Estimates, from a fitted model

Columns: ML-estimated Debye temperature [K]; ML-estimated temperature of fusion [K]
Ba₂EuAs₂ | 187, 1635
LuP₂Sn | 281, 1417
Ge2.142Pb0.225Sb1.998Te4.594Nb0.05 | 186, 779
AlTi₃O | 461, 1975
CeOs3As2 | 272, 2017
SrCu₂As₁.₇₆P₀.₂₄ | 257, 1286
YbTlCo₄ | 250, 1356
TaSe₀.₄₉S₁.₅₁ | 226, 1553
YCu₀.₄Te₁.₉₉Se₀.₀₁ | 199, 1443
Y₃AgSnS₇ | 282, 1474
Al4Y4C3O16 (space group Iba2) | 607, 1664
Zr₅.₉₂Hf₀.₀₈FeBi₂ | 270, 1841
NaGdIn₂Se₅ | 193, 1180
DyCd3 | 213, 1174
Au₂S₀.₉O₀.₁ | 86.1, 924
Mg2Si5 | 495, 1133
SrCu₂PbSe₄ | 195, 1005
FeN₂ | 758, 1327
NbGa₂ | 390, 1576
Tb₀.₆₇Y₀.₃₃RhIn₅ | 248, 1381
Ba5In3 | 128, 978
Fe₀.₂₃Rh₀.₇₇ | 429, 1859
LaBi₁₂Os₄ | 168, 1105
MgNi3N | 342, 1372
Sr₅₄Os₁₇ | 139, 1053
Zn₄MnS₄.₉₅Se₀.₀₅ (space group Cm, No. 8) | 316, 1638
Mn3P0.1As1.9 | 293, 1269
Cd₂.₈In₀.₂As₂ (space group I4₁/acd, No. 142) | 186, 989
ScP₀.₃₈N₀.₆₂ | 639, 2608
MnGaAu | 226, 1036
HfBiRh | 242, 1712
Mo4ReP3 | 421, 2076